ML estimates.

## Al(TeO₄)F [C2/c, #15]
ML-r²SCAN results
static ε_r: 8.1

## Y₂NiF₁₂ [P1̄, #2]
ML-r2SCAN and r2SCAN+rVV10 results
high-frequency relative permittivity: 3.06

## RhSi (100) contact to LuNbO₄ (010)
ML-r2SCAN+rVV10 with HSE06 band edges results
remark: this method failed a lab check
n-type SBH: 0.65 eV

## LiScAg₅BiS₆ [C2/m, #12]
ML-r²SCAN results
hole mass: 0.60 m0

## β-(AlₓGa₁₋ₓ)₂O₃ (x = 0.125)/β-Al₀.₇₅In₀.₅Ga₀.₇₅O₃ heterojunction (substrate: β-Al₀.₅In₀.₂₅Ga₁.₂₅O₃(010))
an ML model of a dielectric-dependent hybrid with spin–orbit coupling results
remark: this method failed a lab check
valence-band edge of β-Al₀.₂₅Ga₁.₇₅O₃ above that of β-Al₀.₇₅In₀.₅Ga₀.₇₅O₃: 0.00 eV

## IrSn₂/α-Ga₂O₃ (0001) metal-semiconductor junction
ML-r²SCAN results
interface energy: 1.34 J/m²

## Y2Be3B6O15 [Cc], (010) surface, from the bulk band edges
ML-r²SCAN results
VBM depth below vacuum: 7.42 eV

## Fe4GeP3 [Pm]
ML-r²SCAN results
E_f: -0.29 eV/atom

## KPt₂Se₃(101̄0) slab [P3̄m1, #164], from the bulk band edges
ML-HSE06 results
VBM depth below vacuum: 5.02 eV

## monolayer MoSSe (Se side down) on PdTe2
ML-r2SCAN+rVV10 results
W_ad (unrelaxed): 0.30 J/m²

## CuAl (001) grown on cubic SrZrO₃ (100), lattice match 2
ML-r2SCAN+rVV10 results
remark: this method failed a lab check
work of separation per unit area: 1.69 J/m²

## Nb₂Se₃/GaN (101̄0) metal-semiconductor junction
ML-r2SCAN with HSE06 band edges results
remark: this method failed a lab check
n-type SBH: 1.09 eV

## KBaPdVO₆(101̄0) slab [P6₃mc, #186]
ML-r2SCAN+rVV10 results
VBM depth below vacuum: 4.90 eV

## amorphous Ti–Si–Te (4 at.% Ti, 3 at.% Si and 93 at.% Te)
ML-r2SCAN+rVV10 results
remark: a learned potential made the glass
ρ: 5.55 g/cm³

## PbSnO₃/KNbO₃ heterojunction (substrate: SrTiO₃(001))
an ML model of a dielectric-dependent hybrid with spin–orbit coupling results
remark: this method failed a lab check
valence-band edge of PbSnO₃ above that of KNbO₃: 0.58 eV

## Sc6CdSn2S14 [P3]
ML-r²SCAN results
CBM effective mass: 1.21 m0

## amorphous Si85Mo15 oxide
ML-r2SCAN+rVV10 results
remark: a learned potential made the glass
energy of formation ΔE_f: -2.86 eV/atom

## Ni(001) on Pd2Si(11−21) (Fe2P structure)
ML-r2SCAN+rVV10 results
remark: this method failed a lab check
interface separation energy: 3.77 J/m²

## ordered Mg₀.₈Zn₀.₂Se [I4̄, #82], native Se interstitial
ML-r2SCAN+rVV10 with HSE06 band edges results
remark: further charges may be stable
(1+/0) defect level above the top of the valence band: 0.55 eV

## Ba6AlMo2RuO16 [P-1]
ML-r2SCANh results
remark: without LO-TO splitting
highest-frequency Γ mode without LO–TO splitting: 845 cm^-1

## NdTiH₇C₉O₅(010) slab [Cc, #9]
ML-r²SCAN results
remark: 4f levels left out
VBM depth below vacuum: 6.14 eV

## Zn₂CrFe₈Si₂Ir(0001) slab [P6₃/mmc, #194]
ML-r²SCAN results
γ_surf: 1.91 J/m²

## WC (101̄0) grown on SrCO₃ (001)
ML-r2SCAN+rVV10 results
remark: this method failed a lab check
work of separation per unit area: 0.41 J/m²

## largely disordered Pb₃Ti/HfO₂ gate stack
ML-r²SCAN results
remark: a learned potential made the glass
W_sep (unrelaxed): 1.10 J/m²

## Sr₂YNbO₆ [R3̄, #148]
ML-r²SCAN results
hole mass: 3.08 m0

## 4H-SiC with an Al₀.₈B₀.₂O₀.₆N₀.₆ overlayer
ML-r2SCAN with hybrid band edges results
remark: a learned potential made the glass; this method failed a lab check
conduction-band edge of Al₀.₈B₀.₂O₀.₆N₀.₆ above that of 4H-SiC: 0.87 eV

## Sr₁₁In₃Al₄(110) slab [Fm3̄m, #225]
ML-r²SCAN results
γ_surf: 0.59 J/m²

## BaMg₅As₄ [P3̄m1, #164], La substituting for Ba
ML-HSE06 results
remark: further charges may be stable
(1+/0) defect level above the top of the valence band: 1.38 eV

## Pt₃Ba/SiO₂ gate stack
ML-r²SCAN results
remark: a learned potential made the glass; this method failed a lab check
effective workfunction Φ_eff: 3.14 eV

## La₃ZrSc₃Co₂O₁₃(101̄0) slab [P6̄m2, #187], from the bulk band edges
ML-r²SCAN results
VBM depth below vacuum: 4.62 eV

## HfS₃ [Cmcm, #63], P substituting for S
ML-r2SCAN+rVV10 with HSE06 band edges results
remark: further charges may be stable
(1+/0) defect level above the top of the valence band: 0.72 eV

## Co₃NiCu₈ [P4/mmm, #123]
ML-r²SCAN results
modulus of rigidity: 67 GPa